Crystal; Symmetry; System; Theory; Remark; Result
Li2MnWO6; R3; (10-11) surface, from the bulk band edges; ML-HSE06; -; ionization potential (IP) 7.88 eV
BiScGeO5; C2/c; -; ML-r2SCAN; -; mh* 1.34 m_0
Rb5CeO4; Cmmm; -; ML-r2SCAN+rVV10; -; shear modulus 7.8 GPa
Cu5Zr12N18; P-62m; (11-21) surface; ML-PBEsol; -; surface energy per unit area 1.39 J/m²
LaIrRhPd2; P4/nmm; -; ML-r2SCAN; -; ħω_p 4.00 eV
monolayer α-In2Se3 (tetrahedral In down) on Ni(111); -; -; ML-r2SCAN+rVV10; -; unrelaxed W_sep 1.28 J/m²
Ni(111) on W-ended W2B(001) (CuAl2 structure); -; -; ML-r2SCAN+rVV10; this method failed a lab check; interfacial cleavage energy 5.55 J/m²
ZnLa2O4; Imma; platinum on the zinc site (Pt_Zn); ML-r2SCAN with HSE06 band edges; further charges may be stable; (0/1+) donor level above the valence band 1.99 eV
UH20C25N2O10; P-3m1; (01-12) surface; ML-r2SCAN+rVV10; -; ionization potential (IP) 6.28 eV
SrCaZr2Te6; Amm2; -; ML-HSE06; -; estimated energy gap 0.19 eV
ZrSnO4; Pmn2_1; (010) surface, from the bulk band edges; ML-HSE06; -; ionization potential (IP) 8.87 eV
Ba3Sb; Pnma; -; ML-r2SCAN+rVV10; -; ħω_p 0.75 eV
BaAgCr2O8; P-1; (221) surface, from the bulk band edges; ML-HSE06; -; ionization potential (IP) 7.94 eV
Si0.875Sn0.125/ZnS0.5625Te0.4375 on GaAs(001); -; -; ML-HSE06+SOC; this method failed a lab check; conduction band lineup (ZnS0.5625Te0.4375 measured from Si0.875Sn0.125) 0.58 eV
Ba(110) coating on LaAlO3(11−20); -; -; ML-r2SCAN+rVV10; this method failed a lab check; interfacial cleavage energy 1.04 J/m²
InGaAs2(001) with a MoP overlayer; -; -; ML-r2SCAN; -; interfacial energy per unit area (γ_int) 1.37 J/m²
K3MnCrO8; R3m; nitrogen on the oxygen site (N_O); ML-HSE06; further charges may be stable; (1-/0) acceptor level above the valence band 2.11 eV
YSiHBrF3; P2/m; -; ML-r2SCAN; -; electron effective mass 1.55 m_0
stack with a mixed oxide of samarium (50%) and strontium (50%) between amorphous SiO2 and amorphous HfO2; -; -; ML-r2SCAN; "a learned potential made the glass; this method failed a lab check; the HfO2 is largely crystalline"; ΔVT -0.892 V
DyHoErYO6; Ibca; -; ML-r2SCAN; -; high-frequency dielectric constant 3.79
glassy Ti–Ge–O–N (20.4 at.% Ti, 16.7 at.% Ge, 40.3 at.% O and 22.6 at.% N); -; -; an ML model of a learned potential; -; mass density ρm 4.27 g cm⁻³
RuAl(110)/ScNiSb(110) interface; -; -; ML-r2SCAN+rVV10 with HSE06 band edges; this method failed a lab check; Schottky barrier height for electrons 0.20 eV
AlGaSb (93.75% Al)/ZnSTe (75% Te) heterojunction, (001) orientation, at the in-plane lattice constant of InAs; -; -; ML-HSE06+SOC; this method failed a lab check; valence band lineup (Al0.9375Ga0.0625Sb measured from ZnS0.25Te0.75) 0.48 eV
G-phase Zr6Co7Al16; -; (111) surface; ML-r2SCAN; -; E_ads of CO (r2SCAN) -3.29 eV
LaSc3Zn4; P4/mmm; -; ML-r2SCAN; -; estimated energy gap 0.00 eV
Sc3ZrO; Imm2; (101) surface; ML-r2SCAN+rVV10; -; vacuum work function 3.60 eV
F-43m BN(110) on I-42d AgAlS2(110); -; -; ML-r2SCAN+rVV10 with HSE06 band edges; -; valence band lineup (BN measured from AgAlS2) -1.25 eV
Sr2N6O17; P2_1; -; ML-r2SCAN; without LO-TO splitting; maximum zone-center phonon frequency (no LO-TO splitting) 1618 1/cm
LuZnBe(PO4)F4; Pmma; (102) surface; ML-r2SCAN+rVV10; -; surface energy per unit area 0.92 J/m²
BaCa3Sc2Ta2O12; Pn-3; -; ML-HSE06; -; estimated energy gap 5.06 eV
Ru(0001) on MgF2(100) (rutile structure); -; -; ML-r2SCAN+rVV10; this method failed a lab check; interfacial cleavage energy 0.50 J/m²
glassy In–Al–Ga–Sn–O (30.1 at.% In, 4.4 at.% Al, 3.2 at.% Ga, 2 at.% Sn and 60.4 at.% O); -; -; ML-r2SCAN+rVV10; a learned potential made the glass; ΔE_form -1.95 eV per atom